Learned estimates of DFT results for known or invented materials (not simulated directly).

| compound | space group | system | method | remark | result |
|---|---|---|---|---|---|
| Ga<sub>2</sub>AsSb(001) contacted by Zr<sub>3</sub>Ga<sub>2</sub> | - | - | ML-DFT-r2SCAN | - | γ<sub>int</sub> -0.1 J/m² |
| Y<sub>4</sub>ZrN<sub>5</sub> | I4 | (130) surface plane | ML-BEEF-vdW, on RPBE's structures | - | adsorption energy ΔE_H calculated with the BEEF-vdW functional -0.1 eV |
| junction between β-Al<sub>0.75</sub>In<sub>0.5</sub>Ga<sub>0.75</sub>O<sub>3</sub> and β-AlGaO<sub>3</sub> on a (010) β-Al<sub>0.25</sub>In<sub>0.5</sub>Ga<sub>1.25</sub>O<sub>3</sub> substrate | - | - | an ML model of a dielectric-dependent hybrid+SOC | this method failed a lab check | valence-band offset (β-Al<sub>0.75</sub>In<sub>0.5</sub>Ga<sub>0.75</sub>O<sub>3</sub> minus β-AlGaO<sub>3</sub>) 0.0 eV |
| C<sub>15</sub>H<sub>12</sub>ClF<sub>2</sub>P<sub>3</sub>O<sub>3</sub> | P-1 | - | ML-r2SCAN+rVV10 | - | effective mass of holes 11 mₑ |
| CaCu3Cr4O12 | Im-3 | - | ML-DFT-r2SCAN | - | compression modulus 230 GPa |
| Sc<sub>3</sub>Ti gate on a-SiO<sub>2</sub> | - | - | ML-DFT-r2SCAN | a learned potential made the glass | unrelaxed work of separation 4.0 J/m² |
| body-centered cubic niobium metal | - | dilute-limit Al incorporation | ML-DFT-r2SCAN | - | solution enthalpy referenced to the pure solute element -0.7 eV |
| Ba<sub>2</sub>Al<sub>3</sub>O<sub>6</sub>F | P-1 | point defect V<sub>O</sub>, growth conditions most conducive to defect formation | ML-r2SCAN with HSE06 band edges | further charges may be stable | formation energy ΔE<sub>f</sub> with the Fermi level at the center of the bandgap 0.2 eV |
| TiZn<sub>8</sub>Sn<sub>7</sub>Sb<sub>16</sub> | I-4 | (001) surface plane | ML-DFT-r2SCAN | - | surface energy γ 0.6 J/m² |
| RbNaTa2O6 | I4/mmm | - | ML-r2SCAN+rVV10 | - | effective mass of holes 2.4 mₑ |
| Sb16Se21S3 | P-1 | neutral Se vacancy, Se-rich | ML-r2SCAN+rVV10 | - | defect formation energy 1.5 eV |
| beryllium diphosphide | C2/c | vanadium on the P site | an ML model of the study of a defect (r2SCAN, against HSE06's band edges) | further charges may be stable | defect formation enthalpy at mid-gap E<sub>F</sub> under the growth conditions most favourable to the defect 3.8 eV |
| Ca<sub>2</sub>W<sub>2</sub>Ge | C2/m | - | ML-DFT-r2SCAN | - | modulus of rigidity (G) 39 GPa |
| SrHf0.5Ti0.5O3/PbZrO3 on NdScO3(001) | - | - | an ML model of a dielectric-dependent hybrid+SOC | this method failed a lab check | valence-band offset (SrHf<sub>0.5</sub>Ti<sub>0.5</sub>O<sub>3</sub> minus PbZrO<sub>3</sub>) -1.0 eV |
| Mg<sub>2</sub>ZrS<sub>4</sub> | P4<sub>1</sub>22 | - | ML-DFT-HSE06 | - | estimated energy band gap 2.5 eV |
| monolayer MoSi2N4 on TiTe2 | - | - | ML-r2SCAN+rVV10 with HSE06 band edges | this method failed a lab check | electron Schottky barrier 1.4 eV |
| CaZrF6 | Cmme | (201) surface, from the bulk band edges | ML-DFT-r2SCAN | - | ionization energy 9.7 eV |
| MgCd7S4O4 | Cm | Mg and Cd on each other's sites, charge: 0 | ML-DFT-r2SCAN | - | swap energy ΔE<sub>swap</sub> for two nearby atoms 0.1 eV |
| tetragonal Fe<sub>2</sub>B(001)/tetragonal Ba<sub>2</sub>SnO<sub>4</sub>(001) | - | - | ML-r2SCAN+rVV10 with HSE06 band edges | this method failed a lab check | electron Schottky barrier 0.9 eV |
| Mg<sub>3</sub>RhIn<sub>3</sub>Ge<sub>2</sub> | P-62m | - | ML-DFT-r2SCAN | - | modulus of rigidity (G) 28 GPa |
| SiLaTaO<sub>x</sub> glass (Si:La:Ta = 72:23:5) | - | - | ML-DFT-HSE06 | a learned potential made the glass | estimated bandgap energy with band tails included 5.7 eV |
| ZnAl2P2S | Pmn21 | - | ML-HSE06 with spin-orbit coupling where it matters, averaged at 300 K, over all directions | - | HSE06 mean hole effective mass m<sub>h</sub>* 0.6 mₑ |
| SrAgAl<sub>6</sub> | P4/mmm | - | ML-DFT-r2SCAN | - | modulus of rigidity (G) 40 GPa |
| film of cubic YMg(100) on hexagonal BeO(0001)B, coincidence cell 2 | - | - | ML-r2SCAN+rVV10 | this method failed a lab check | work of separation 1.8 J/m² |
| ScTi<sub>2</sub>Al<sub>3</sub> | Cmmm | Ti_Sc–Sc_Ti double antisite, charge: 0 | ML-DFT-r2SCAN | - | swap energy ΔE<sub>swap</sub> for two nearby atoms 0.2 eV |
| Sb–Te–Se glass (26 at.% Sb, 37 at.% Te and 37 at.% Se) | - | - | ML-r2SCAN+D3 | a learned potential made the glass | estimated bandgap without tail states 1.0 eV |
| Fe<sub>5</sub>Si<sub>3</sub> | R-3m | (10-11) surface plane | ML-DFT-r2SCAN | - | E<sub>vac</sub> − E<sub>F</sub> 4.5 eV |
| largely disordered Re<sub>3</sub>Sc gate on a-HfSiO<sub>4</sub> | - | - | ML-DFT-r2SCAN | a learned potential made the glass | unrelaxed work of separation 3.2 J/m² |
| SrMgYTaSe<sub>6</sub> | C2/m | - | ML-DFT-r2SCAN | - | ΔE<sub>f</sub> -1.6 eV atom⁻¹ |
| junction between Cd<sub>0.125</sub>Zn<sub>0.875</sub>O and In<sub>0.0625</sub>Ga<sub>0.9375</sub>N on a (0001) ZnO substrate | - | - | ML-HSE06+SOC | this method failed a lab check | conduction-band offset (In<sub>0.0625</sub>Ga<sub>0.9375</sub>N minus Cd<sub>0.125</sub>Zn<sub>0.875</sub>O) 0.5 eV |
| MoP<sub>2</sub>O<sub>7</sub> | P2<sub>1</sub>/c | point defect V<sub>Mo</sub><sup>0</sup>, Mo-rich chemical potentials | ML-r2SCAN+U | - | defect formation energy 10.1 eV |
| MoB2 | P6/mmm | (0001) surface | ML-DFT-r2SCAN | - | E<sub>vac</sub> − E<sub>F</sub> 5.2 eV |